Surrogate-model predictions

| Crystal | Space group | System | Functional | Remark | Result |
|---|---|---|---|---|---|
| α-Al2O3 | - | chlorine atom occupying an oxygen site paired with substitutional molybdenum on the aluminum sublattice | surrogate HSE06 | shallow levels aren't counted | (+1/0) level measured from the valence band maximum 5.53 eV |
| α-quartz SiO2 | - | substitutional aluminum on the silicon sublattice paired with interstitial silicon | estimated HSE06 | - | binding energy (positive if they attract) (Al_Si(-1) + Si_i(+2) → Al_Si–Si_i(+1)) 3.11 eV |
| wurtzite AlN | P63mc | substitutional C on the N sublattice next to a Mn_i interstitial | surrogate HSE06 | - | pair binding energy (C_N(-1) + Mn_i(+1) → C_N–Mn_i(0)) 1.51 eV |
| monoclinic ZrO2 | P21/c | Mg on Zr's site next to interstitial vanadium (V, which isn't a vacancy) | surrogate HSE06 | shallow levels aren't counted | transition level above valence band (+3/+1) 0.66 eV |
| monoclinic HfO2 | - | 1NN complex of the Mo_Hf substitutional defect with Ca at a site normally held by Hf | ML-HSE06 | - | stabilization energy of the pair in Ca_Hf(-2) + Mo_Hf(0) → Ca_Hf–Mo_Hf(-2) 0.14 eV |
| 4H-SiC | P63mc | Mg on the Si sublattice paired with the N_i defect at nearest-neighbour distance | surrogate HSE06 | - | binding energy when E_F lies at the conduction band's bottom -0.56 eV |
| β-Ga2O3 | - | Al_Ga-Cd_Ga complex | ML-HSE06 | - | binding energy (positive if they attract) (between neutral defects) 0.07 eV |
| silicon | - | interstitial Bi atoms in charge state -1 | ML-estimated r2SCAN | - | kinetic barrier to long-range diffusion 1.18 eV |